Rough figures, taken from calculations and perturbed at random

| compound | case | theory | migration barrier (within the (0 0 1) plane) [eV] |
|---|---|---|---|
| rutile GeO2 | S_O bound to a nearest-neighbour O vacancy carrying total charge +2 | approximate HSE06 | 1.73 |